At the ML-DFT-r2SCAN level, amorphous MgO-Ga2O3 (molar ratio 74.2:25.8) (remark: a learned potential made the glass) shows an estimated gap with tail states of 3.22 eV.
At the ML-DFT-r2SCAN level, amorphous SrO-MgO-SiO2-Sc2O3 (molar ratio 57.1:30.6:10.2:2) (remark: a learned potential made the glass) shows an estimated gap with tail states of 3.35 eV.
According to ML-r2SCAN+D3, amorphous S64Te20As16 (remark: a learned potential made the glass) has an estimated gap without tail states of 1.49 eV.
According to ML-DFT-r2SCAN, amorphous Si0.86Sc0.14O1.55N0.25 (remark: a learned potential made the glass) has an estimated gap with tail states of 3.62 eV.
According to ML-DFT-r2SCAN, amorphous SiO2-SrO (molar ratio 79:21) (remark: a learned potential made the glass) has an estimated gap with tail states of 4.34 eV.
According to ML-r2SCAN+D3, amorphous Se49Si27Te24 (remark: a learned potential made the glass) has an estimated gap without tail states of 1.77 eV.
At the ML-DFT-r2SCAN level, amorphous Si46Y43Ta11 oxide (remark: a learned potential made the glass) shows an estimated gap with tail states of 4.28 eV.
According to ML-DFT-HSE06, amorphous Sr0.65Si0.35O1.02N0.22 (remark: a learned potential made the glass) has an estimated gap with tail states of 3.49 eV.
At the ML-DFT-HSE06 level, amorphous SrO-La2O3-Al2O3-SiO2 (molar ratio 39.5:18.4:17.7:24.5) (remark: a learned potential made the glass) shows an estimated gap with tail states of 5.12 eV.
At the ML-DFT-HSE06 level, amorphous S82As12Ge6 (remark: a learned potential made the glass) shows an estimated gap without tail states of 3.04 eV.
According to ML-DFT-r2SCAN, amorphous Si53Ta32Mg15 oxynitride with 28% N (remark: a learned potential made the glass) has an estimated gap with tail states of 2.67 eV.
At the ML-DFT-r2SCAN level, amorphous La2O3-SiO2-TiO2-MgO (molar ratio 19:35.7:22.6:22.6) (remark: a learned potential made the glass) shows an estimated gap with tail states of 3.58 eV.
At the ML-r2SCAN+D3 level, amorphous Se57As36Sb7 (remark: a learned potential made the glass) shows an estimated gap without tail states of 1.64 eV.
According to ML-DFT-HSE06, amorphous Sb68Al20Sc12 oxide (remark: a learned potential made the glass) has an estimated gap with tail states of 3.79 eV.
According to ML-DFT-HSE06, amorphous S58Ge27As15 (remark: a learned potential made the glass) has an estimated gap without tail states of 2.68 eV.
At the ML-r2SCAN+D3 level, amorphous Se75Si22Ge3 (remark: a learned potential made the glass) shows an estimated gap without tail states of 2.03 eV.